Rough figures, taken from calculations and perturbed at random

compound	symmetry	system	functional	remark	result
4H-SiC	P63mc	vacancy of C next to interstitial H	approximate HSE	-	binding energy (positive if they attract) (Fermi level at the valence band's top) 0.65 eV
wurtzite ZnO	P63mc	Mg on Zn's site next to S on O's site	approximate HSE	-	binding energy (positive if they attract) (between neutral defects) -0.22 eV
θ-aluminium oxide	C2/m, monoclinic	vacancy–N complex (VO–NO)	approximate HSE	-	binding energy (positive if they attract) (N_O(-1) + v_O(0) → N_O–v_O(-1)) 0.4 eV
bixbyite indium sesquioxide	-	Ge–F complex (GeIn–FO)	approximate HSE	-	binding energy (positive if they attract) (Fermi level at the host's own trapped hole's level) -0.33 eV
monoclinic hafnium dioxide	P21/c, monoclinic	Ca–Ba complex (CaHf–BaHf)	approximate HSE	the host may rearrange around Ba_Hf–Ca_Hf(0); the host may rearrange around Ba_Hf(0); the host may rearrange around Ca_Hf(0)	binding energy (positive if they attract) (Ba_Hf(0) + Ca_Hf(0) → Ba_Hf–Ca_Hf(0)) 1.8 eV
wurtzite GaN	P63mc	Cd on Ga's site next to Fe on Ga's site	approximate HSE	-	binding energy (positive if they attract) (Cd_Ga(0) + Fe_Ga(0) → Cd_Ga–Fe_Ga(0)) 0.42 eV
β-silicon nitride	-	O–Al complex (O_i–Al_Si)	approximate HSE	-	binding energy (positive if they attract) (Al_Si(0) + O_i(0) → Al_Si–O_i(0)) 0.28 eV
monoclinic ZrO2	P21/c	Ca on Zr's site next to Cl on O's site	approximate HSE	the host may rearrange around Ca_Zr–Cl_O(+2); a lower state of Ca_Zr–Cl_O(+2) may be missing; the host may rearrange around Ca_Zr(0)	binding energy (positive if they attract) (Ca_Zr(0) + Cl_O(+2) → Ca_Zr–Cl_O(+2)) 1.16 eV
diamond cubic silicon	-	Cl–As complex (Cl_i–As_Si)	approximate HSE	-	binding energy (positive if they attract) (between neutral defects) 0.54 eV
HZO (HfZrO4)	Pc, monoclinic	F–Al complex (FO–AlHf), ordered mixed crystal	approximate HSE	-	binding energy (positive if they attract) (Al_Hf(-1) + F_O(+1) → Al_Hf–F_O(0)) 0.06 eV
rutile (titania)	-	H–Mg complex (H_i–Mg_Ti)	approximate HSE	sensitive to the host's soft mode	binding energy (positive if they attract) (between neutral defects) 3.08 eV
α-quartz silicon dioxide	P3221, trigonal	N–C complex (NO–CSi)	approximate HSE	C_Si–N_O(+2) has rearranged away from the named sites	binding energy (positive if they attract) (C_Si(+1) + N_O(+1) → C_Si–N_O(+2)) 1.79 eV
w-aluminum nitride	-	O–Ge complex (ON–GeAl)	approximate HSE	-	binding energy (positive if they attract) (Ge_Al(-1) + O_N(+1) → Ge_Al–O_N(0)) 2.11 eV
cubic indium(III) phosphide	F-43m, cubic	Si–O complex (SiIn–OP)	approximate HSE	-	binding energy (positive if they attract) (Fermi level at the conduction band's bottom) 1.46 eV
IGZO (InGaZnO4)	P2/m, monoclinic	vacancy–vacancy complex (VZn–VO), ordered mixed crystal	approximate HSE	-	binding energy (positive if they attract) (Fermi level at the conduction band's bottom) 1.01 eV